Task: estimate the ML-r²SCAN result for the (010) surface of ZnInAsS (P2).
Answer: ionization potential (IP) 5.37 eV

Q: What does ML-r²SCAN give for K$_{3}$AlO$_{3}$ (C2/m, #12)?
A: The electron band mass is 0.46 m_e.

Q: What does ML-r2SCAN+rVV10 with HSE06 band edges give for Cr(110) on LiTaO3(10−10) (lithium niobate structure)?
A: The electron barrier height is 0.82 eV.

Q: What does ML-r2SCAN+rVV10 give for Cs2TaNiS4 (Fddd)?
A: The electron band mass is 15.5 m_e.

Q: What does ML-r²SCAN give for Ni$_{5}$Sc (Cm, #8)?
A: The plasma energy is 3.68 eV.

Q: What does ML-r2SCAN+rVV10 with HSE06 band edges give for an YMg(111) [Pm$\bar{3}$m] contact on YAlO$_{3}$(110) [Pnma], fit 3 (remark: this method failed a lab check)?
A: The electron barrier height is 2.44 eV.

Task: estimate the ML-r2SCAN+rVV10 result for amorphous aluminum-carbon-nitrogen (43 at.% Al, 16 at.% C and 41 at.% N, 1.925 g/cm3) (remark: a learned potential made the glass).
Answer: formation energy per atom -1.09 eV/atom

Q: What does ML-r²SCAN give for NdFeAgAu (Fm$\bar{3}$m, #225)?
A: The intrinsic resistivity at 300 K is 39.6 μΩ·cm.